Learned estimates of DFT results for possibly hypothetical materials (not first-principles results)

ML-r2SCAN+rVV10 run on KZn₂Zr₃ in P-6m2 finished: predicted bandgap energy = 0.00 eV
ML-r²SCAN run on CaV₄Ni₈ in F-43m finished: predicted bandgap energy = 0.00 eV